Properties predicted by machine learning for materials that may not exist (not calculations).

C8H18Cl2N2O2Zn in Pm was studied in ML-r²SCAN+rVV10, where its hole effective mass mh* equals 6.4 m0. Within ML-r²SCAN+rVV10, C20H28Cu3Br4O16 in P-1 is found to have a hole effective mass mh* of 9.3 m0. Within ML-r²SCAN+rVV10, Cs2K2Mg3Cl10 in Cc is found to have a hole effective mass mh* of 7.0 m0. Within ML-r²SCAN+rVV10, Zn2AlPN4 in Pc is found to have a hole effective mass mh* of 1.48 m0.